Formula, Space group, System, Theory, Remark, Result
BaMgNF, P2₁, T/K = 300, ML-r2SCAN, -, percent of heat-carrying phonon scattering due to four-phonon processes 9
BaAu6Ge4, P-6m2, -, ML-r2SCAN, -, lowest plasmon energy ħω_pl 12 eV
"B1 KI (110) on a tetragonal KAgO (101) substrate, fit 2", -, -, ML-r2SCAN+rVV10 with HSE06 band edges, -, electron barrier from KAgO into KI 0.7 eV
Sr₂CaTe₃, P-3m1, "Va_Sr center, at the allowed chemical potentials that minimize its formation energy", ML-r2SCAN+rVV10 with HSE06 band edges, further charges may be stable, energy of formation for net charge -1 with the electron chemical potential at the VBM 2.7 eV
LaSc₃Si₂, P6₃/mmc, -, ML-r2SCAN, -, cohesion energy 4.9 eV/atom
ZnMnF4, P21/c, -, ML-r2SCAN+U, -, logarithmic volume derivative of the magnetic moment 0.0
Y4ZrCu5, P4/mmm, -, ML-r2SCAN, -, stiffness matrix element C66 39 GPa
BaTi₆Sb₂, P4/mmm, -, ML-r2SCAN, "probably metallic, and in good metals electrons carry most of the heat", lower limit of lattice thermal conductivity 0.67 W/m-K
"Ge₀.₇₈₁₂₅Si₀.₂₁₈₇₅–In₀.₁₈₇₅Al₀.₈₁₂₅As₀.₁₈₇₅Sb₀.₈₁₂₅ heterointerface, strained to Ge (110)", -, -, ML-HSE06 + spin-orbit coupling, -, predicted band gap of Si₀.₂₁₈₇₅Ge₀.₇₈₁₂₅ 0.8 eV
Mg₃Zn₄Ga₄, Immm, -, ML-r2SCAN, -, unscreened Drude plasma frequency ħω_p 6.4 eV
Ba₄MnWO₈, Cmmm, -, ML-r2SCAN+U and HSE06, -, frequency of the highest polar LO mode 733 1/cm
La₂Ru₂CPt₂, C2/m, -, ML-r2SCAN, -, root-mean-square Fermi velocity 3.7 ×10⁵ m/s
ZrMo₂O₈, P-3m1, -, ML-r2SCAN+rVV10 and r2SCAN, -, frequency of the highest polar LO mode 1022 1/cm
IrCuSi, Amm2, -, ML-r2SCAN, -, density ρ 12 g/cm³
Li₂MoO₂F₄, C2/m, -, ML-r2SCAN, -, predicted direct gap E_g^dir 3.5 eV
Ba2MgB2O6, C2/c, -, ML-r2SCAN, -, vibrational free energy at 298 K 57 meV atom⁻¹